According to ML-r2SCAN+U, ScZrPb2O6 in P-1 (remark: without LO-TO splitting) has a highest Γ-point phonon frequency of 698 cm^-1. According to ML-DFT (r2SCAN), Cs2PdF6 in Fm-3m (remark: without LO-TO splitting) has a highest Γ-point phonon frequency of 588 cm^-1. According to ML-r2SCAN+rVV10, MoO2F2 in P2/c (remark: without LO-TO splitting) has a highest Γ-point phonon frequency of 1030 cm^-1. At the ML-r2SCANh level, LaHf6AlN10 in I-4m2 (remark: without LO-TO splitting) shows a highest Γ-point phonon frequency of 786 cm^-1. At the ML-DFT (r2SCAN) level, Sr2LaO3I in P4/nmm (remark: without LO-TO splitting) shows a highest Γ-point phonon frequency of 520 cm^-1. According to ML-DFT (r2SCAN), Pb2BaO5 in C2/m (remark: without LO-TO splitting) has a highest Γ-point phonon frequency of 615 cm^-1. At the ML-DFT (r2SCAN) level, LuScO2(O2) in Cm (remark: without LO-TO splitting) shows a highest Γ-point phonon frequency of 907 cm^-1. According to ML-DFT (r2SCAN), Nd2W4O15 in P2_1/c (remark: without LO-TO splitting) has a highest Γ-point phonon frequency of 1010 cm^-1.